## amorphous SiO2/HfO2 stack with a layer of yttrium oxide at a cation areal density of 3.6×10¹⁴ cm⁻²
ML-r2SCAN results
remark: a learned potential made the glass; this method failed a lab check; the HfO2 is largely crystalline
threshold shift: -0.389 V

## amorphous SiO2/HfO2 with an oxide layer of 75% Pr and 25% Al
ML-r2SCAN results
remark: a learned potential made the glass; this method failed a lab check; the HfO2 is largely crystalline
threshold shift: -0.479 V

## amorphous SiO2–HfO2 dielectric stack incorporating a layer of Na–W–O with cation fractions of 50% Na and 50% W
ML-r2SCAN results
remark: a learned potential made the glass; this method failed a lab check; the HfO2 is largely crystalline
threshold shift: -1.008 V

## amorphous SiO2/HfO2 with an oxide layer of Ti
ML-r2SCAN results
remark: a learned potential made the glass; this method failed a lab check; the HfO2 is largely crystalline
threshold shift: -0.090 V

## amorphous SiO2/HfO2 with an oxide layer of 50% Pb and 50% Sr
ML-r2SCAN results
remark: a learned potential made the glass; this method failed a lab check; the HfO2 is largely crystalline
threshold shift: -1.103 V

## amorphous SiO2–HfO2 dielectric stack incorporating a layer of Ga–V–O with cation fractions of 50% Ga and 50% V
ML-r2SCAN results
remark: a learned potential made the glass; this method failed a lab check; the HfO2 is largely crystalline
threshold shift: -0.018 V

## amorphous SiO2–HfO2 dielectric stack incorporating a layer of B–In–O with cation fractions of 75% B and 25% In
ML-r2SCAN results
remark: a learned potential made the glass; this method failed a lab check; the HfO2 is largely crystalline
threshold shift: -0.127 V

## amorphous SiO2–HfO2 dielectric stack incorporating a layer of W–Sr–O with cation fractions of 75% W and 25% Sr
ML-r2SCAN results
remark: a learned potential made the glass; this method failed a lab check; the HfO2 is largely crystalline
threshold shift: -0.499 V